Estimated by a model fitted to DFT

Pb(111) on LiTaO3(10−10) (lithium niobate structure) / estimated r2SCAN+rVV10 (remark: this method failed a lab check: a work of adhesion's change between two substrates) / ideal work of separation 0.51 J/m²
Y(0001)/B-terminated HfB₂(0001) / estimated r2SCAN+rVV10 (remark: this method has passed no lab check, and failed one on pairs that react) / ideal work of separation 5.27 J/m²
I4/mcm Fe2B(001) on Cmc21 WP2(010) / estimated r2SCAN+rVV10 / ideal work of separation 2.88 J/m²
rock-salt NaI(100) covered by defect chalcopyrite ZnIn₂Te₄(100) / estimated r2SCAN+rVV10 / ideal work of separation 0.16 J/m²
D03 LaMg₃(100) covered by orthorhombic Y₄C₅(010) / estimated r2SCAN+rVV10 / ideal work of separation 2.04 J/m²
P213 CoSi(111) on F-43m BP(111)B / estimated r2SCAN+rVV10 (remark: this method failed a lab check: work of separation) / ideal work of separation 3.32 J/m²
bcc Mo(100) covered by pyrite-type PdSb₂(111) / estimated r2SCAN+rVV10 / ideal work of separation 3.54 J/m²
cubic ZnGa₂O₄(100) covered by B2 ErMg(100) / estimated r2SCAN+rVV10 (remark: this method failed a lab check: work of separation) / ideal work of separation 4.15 J/m²
Be(0001)/Ta-terminated Ta₂N(101̄1) / estimated r2SCAN+rVV10 (remark: this method has passed no lab check, and failed one on pairs that react) / ideal work of separation 3.95 J/m²
cubic Cs₂PbCl₆(111) covered by trigonal ZrSe₂(0001) / estimated r2SCAN+rVV10 / ideal work of separation 0.22 J/m²
Fm-3m Cu(100) on Pnma PdGe(011) / estimated r2SCAN+rVV10 / ideal work of separation 2.38 J/m²
cubic Fe(110) covered by rhombohedral Sb(0001) / estimated r2SCAN+rVV10 / ideal work of separation 1.76 J/m²
monoclinic La₂Si₂O₇(001) covered by tetragonal MgAs₄(101) / estimated r2SCAN+rVV10 / ideal work of separation 0.97 J/m²
Pbcn Mo2C(101) on F-43m BeS(111)A / estimated r2SCAN+rVV10 (remark: this method failed a lab check: work of separation) / ideal work of separation 2.25 J/m²
PbFCl-type NdSF(001) covered by rock-salt NdTe(100) / estimated r2SCAN+rVV10 (remark: this method failed a lab check: work of separation) / ideal work of separation 0.84 J/m²
cementite-type Cr₃C(011) covered by cubic ScPt₃(100) / estimated r2SCAN+rVV10 / ideal work of separation 4.61 J/m²
P63/mmc Zr2InN(0001) on Fm-3m Ag(110) / estimated r2SCAN+rVV10 / ideal work of separation 2.96 J/m²
Pm-3m TbMg(110) on Fm-3m YH2(111) / estimated r2SCAN+rVV10 / ideal work of separation 1.45 J/m²
P63/mmc K3As(0001) on F-43m GaN(111)A / estimated r2SCAN+rVV10 / ideal work of separation 0.92 J/m²
tetragonal Cr₅B₃(001) covered by B2 ErMg(100) / estimated r2SCAN+rVV10 / ideal work of separation 4.27 J/m²
cubic MgPd(111) covered by cubic Fe(111) / estimated r2SCAN+rVV10 / ideal work of separation 2.6 J/m²
CsCl-type TlCl(110) covered by orthorhombic Rh₂O₃(100) / estimated r2SCAN+rVV10 / ideal work of separation 0.98 J/m²
tetragonal CaHCl(001) covered by zinc-blende BeTe(100) / estimated r2SCAN+rVV10 / ideal work of separation 0.38 J/m²
tetragonal TaO₂(100) covered by orthorhombic TiSi(210) / estimated r2SCAN+rVV10 / ideal work of separation 1.56 J/m²